glassy titanium hafnium niobium tungsten oxide (Ti₀.₆₅Hf₀.₁₅Nb₀.₁₃W₀.₀₇O₂.₁₃₅) / ML-r2SCAN+rVV10 (remark: a learned potential made the glass) / formation energy per atom (E_form): -3.2 eV/atom
amorphous Mo39W34H27 at 2.522 g/cm³ / ML-r2SCAN+rVV10 (remark: a learned potential made the glass) / formation energy per atom (E_form): 0.4 eV/atom
glassy Ga-La-O (cation ratio Ga:La = 70:30) / ML-r2SCAN+rVV10 (remark: a learned potential made the glass) / formation energy per atom (E_form): -2.6 eV/atom
glassy Zn-Y-O (cation ratio Zn:Y = 92:8) / ML-r2SCAN+rVV10 (remark: a learned potential made the glass) / formation energy per atom (E_form): -1.7 eV/atom
amorphous Sn89Zr8Si3 oxide / ML-r2SCAN+rVV10 (remark: a learned potential made the glass) / formation energy per atom (E_form): -1.9 eV/atom
amorphous Hf47Ta29Al24 oxide / ML-r2SCAN+rVV10 (remark: a learned potential made the glass) / formation energy per atom (E_form): -3.4 eV/atom
glassy Ta-P-O (cation ratio Ta:P = 69:31) / ML-r2SCAN+rVV10 (remark: a learned potential made the glass) / formation energy per atom (E_form): -2.8 eV/atom
glassy Te-S-Si (19 at.% S and 10 at.% Si, balance Te) / ML-r2SCAN+rVV10 (remark: a learned potential made the glass) / formation energy per atom (E_form): 0.0 eV/atom
glassy silicon hafnium lanthanum oxide (Si₀.₅₅Hf₀.₃₉La₀.₀₆O₁.₉₇) / ML-r2SCAN+rVV10 (remark: a learned potential made the glass) / formation energy per atom (E_form): -3.3 eV/atom
amorphous Au63La37 oxynitride with 28% N / ML-r2SCAN+rVV10 (remark: a learned potential made the glass) / formation energy per atom (E_form): -1.8 eV/atom
glassy ZrSrSiON (30.1 at.% Zr, 3.2 at.% Sr, 2.1 at.% Si, 58.8 at.% O and 5.8 at.% N) / ML-r2SCAN+rVV10 (remark: a learned potential made the glass) / formation energy per atom (E_form): -3.4 eV/atom
glassy Te-Ge-Se (31 at.% Ge and 26 at.% Se, balance Te) / ML-r2SCAN+rVV10 (remark: a learned potential made the glass) / formation energy per atom (E_form): 0.0 eV/atom
amorphous Mo54Bi46 oxide / ML-r2SCAN+rVV10 (remark: a learned potential made the glass) / formation energy per atom (E_form): -2.0 eV/atom
glassy La-W-O (cation ratio La:W = 76:24) / ML-r2SCAN+rVV10 (remark: a learned potential made the glass) / formation energy per atom (E_form): -3.3 eV/atom
glassy zirconium lead oxide (Zr₀.₆Pb₀.₄O₁.₆) / ML-r2SCAN+rVV10 (remark: a learned potential made the glass) / formation energy per atom (E_form): -2.9 eV/atom
glassy tantalum barium titanium germanium oxide (Ta₀.₅₁Ba₀.₂₄Ti₀.₁₆Ge₀.₀₉O₂.₀₁₅) / ML-r2SCAN+rVV10 (remark: a learned potential made the glass) / formation energy per atom (E_form): -3.1 eV/atom
amorphous Si23S50Ti16Se11 / ML-r2SCAN+rVV10 (remark: a learned potential made the glass) / formation energy per atom (E_form): -0.8 eV/atom
melt-quenched amorphous Fe-B-Cr (15 at.% B and 10 at.% Cr, balance Fe) / ML-r²SCAN (remark: a learned potential made the glass) / formation energy per atom (E_form): 0.1 eV/atom
glassy potassium germanium oxide (K₀.₇Ge₀.₃O₀.₉₅) / ML-r2SCAN+rVV10 (remark: a learned potential made the glass) / formation energy per atom (E_form): -2.0 eV/atom
glassy tin zinc gallium oxide (Sn₀.₄₄Zn₀.₃₇Ga₀.₁₉O₁.₅₃₅) / ML-r2SCAN+rVV10 (remark: a learned potential made the glass) / formation energy per atom (E_form): -1.7 eV/atom
glassy S-Ge-As (34 at.% Ge and 14 at.% As, balance S) / ML-r2SCAN+rVV10 (remark: a learned potential made the glass) / formation energy per atom (E_form): -0.2 eV/atom
glassy silicon zirconium lanthanum oxide (Si₀.₆₄Zr₀.₁₉La₀.₁₇O₁.₉₁₅) / ML-r2SCAN+rVV10 (remark: a learned potential made the glass) / formation energy per atom (E_form): -3.2 eV/atom
glassy titanium gallium tantalum oxide (Ti₀.₇₂Ga₀.₂₅Ta₀.₀₃O₁.₈₉) / ML-r2SCAN+rVV10 (remark: a learned potential made the glass) / formation energy per atom (E_form): -3.0 eV/atom
amorphous Zn67Pb24Ge9 oxide / ML-r2SCAN+rVV10 (remark: a learned potential made the glass) / formation energy per atom (E_form): -1.6 eV/atom